| compound | symmetry | theory | reflectance (633 nm) [%] |
|---|---|---|---|
| cubic CrCuMn₂ | F-43m, no. 216 | ML-r²SCAN | 47.5 |
| Ba24AgAu7N8 | Cmcm | ML-r2SCAN+rVV10 | 29.8 |
| rhombohedral HfN₈Nb₃Ti₃Zr | R3m, no. 160 | ML-r²SCAN | 79.0 |
| tetragonal Fe₄SbSi₃Sr₂ | P-4m2, no. 115 | ML-r²SCAN | 49.6 |
| orthorhombic CrPdSc₃ | Fmmm, no. 69 | ML-r²SCAN | 52.3 |
| BaAuGa2Ge | I4mm | ML-r²SCAN | 55.1 |
| tetragonal Ir₂RuZn₅ | I4/mmm, no. 139 | ML-r²SCAN | 56.9 |
| tetragonal NiPt₂V | P4/mmm, no. 123 | ML-r²SCAN | 63.4 |